Surrogate-model predictions

estimated HSE06 run on polar orthorhombic HfO2, complex of the Sc_Hf substitutional defect and an extra Li atom between lattice sites at nearest-neighbour separation finished: fixed-charge binding energy for Sc_Hf(-1) + Li_i(-1) → Sc_Hf–Li_i(-2) = 0.1 eV
ML-estimated HSE06 run on 3C-SiC, B on C's site next to Cd on C's site (remark: shallow levels aren't counted) finished: +1/0 ionization level above the VBM = 0.91 eV
surrogate HSE06 run on α-Al2O3, Zn occupying one Al site next to Se substituting for O (remark: shallow levels aren't counted) finished: thermodynamic 0/-1 level above the valence band = 2.63 eV